In place of calculations or measurements, all entries below give a machine-learned model's estimate of what the named method would yield. Some random noise has been added.

Checked the estimated HSE06 binding energy (energy released when two neutral defects form a neutral pair) for La occupying one Y site directly beside N occupying one O site in bixbyite Y2O3 and got 0.73 eV.
Estimated binding energy (cost of moving the two defects far apart, all species neutral) for one Sc atom in place of a host Al atom and the Au_i defect side by side in zinc-blende AlAs (estimated HSE06): 0.99 eV.
This section concerns one Zr atom in place of a host Cu atom directly beside Li substituting for Cu in cuprite Cu2O, whose pair stabilization energy (energy saved by combining two neutral defects into a neutral complex) in estimated HSE06 is about 0.59 eV.
Method: estimated HSE06; property: association energy (energy released on pairing, with all species neutral); structure: In2O3 with S at an interstitial site sitting right next to the P-on-O substitution; value: 1.8 eV.
According to estimated HSE06, the binding energy (energy released when two neutral defects form a neutral pair) for the nearest-neighbour configuration of interstitial Nb and the Cu-on-Sn substitution in litharge-type SnO equals about 0.8 eV.
Based on estimated HSE06, the neutral-pair binding energy (positive when the pair is more stable than its separate neutral parts) for the 1NN complex of one Pd atom in an interstitial position with La substituting for Y in bixbyite Y2O3 is estimated at 0.78 eV.
Estimated HSE06 predicts the neutral-state binding energy for N at an interstitial site and one Zn atom in place of a host W atom side by side in bulk 2H-WSe2 to be about 1.2 eV.
The neutral binding energy (referenced to the two isolated neutral defects, positive if pairing is favoured) obtained with estimated HSE06 for bixbyite Sc2O3 containing substitutional Co on the Sc site and the B-on-Sc substitution as nearest neighbours is 0.32 eV.
The predicted pair dissociation energy (energy needed to split the neutral pair into isolated neutral defects) for a complex of an extra Ti atom between lattice sites and Na at an interstitial site at nearest-neighbour separation in TiO2 (I41/amd), using estimated HSE06, is about 0.3 eV.
Q: What is the estimated HSE06 pairing energy (isolated neutral defects minus neutral pair, positive if bound) for Cl substituting for O immediately neighbouring Ti occupying one N site in Si2N2O? A: 4.30 eV.
Entry for the Ta-on-In substitution and Se occupying one P site on neighbouring sites in InP: estimated HSE06 binding energy (energy released when two neutral defects form a neutral pair) = 0.2 eV.
Estimated HSE06 puts the pairing energy (isolated neutral defects minus neutral pair, positive if bound) for a complex of the Cl-on-O substitution and Cu occupying one Sn site at nearest-neighbour separation in litharge-type SnO at 1.7 eV.
Checked the estimated HSE06 binding energy for a defect pair in BN (F-43m) with La at a site normally held by B next to the Sc_B substitutional defect (remark: all defects neutral) and got 0.2 eV.
The short answer is that the estimated HSE06 defect-pair binding energy (all species neutral, positive for attraction) for the Cl adatom in the first coordination shell of an adsorbed Li atom in monolayer WSe2 is 2.8 eV.
Note that the estimated HSE06 defect-defect binding energy for the first-neighbour pair formed by Nb occupying one La site and Ga substituting for La in LaAlO3 (R-3c) (remark: all defects neutral) is about 1.46 eV.
